crystal & space group & case & method & directionally averaged tensile surface stress [N/m] \\
\hline
BiInO3 & Pnma & (100) surface & ML-r²SCAN & 1.66 \\
RbMgH3 & R-3m & (01-12) surface & ML-r²SCAN & 0.18 \\